# ML estimates for possibly hypothetical materials

ML-DFT (r2SCAN) predicts that SrP4Se2O (P-3m1) has a shear modulus of 14.7 GPa.
ML-r2SCAN+rVV10 predicts that Hg7FeAs6P7 (R3) has a shear modulus of 10.5 GPa.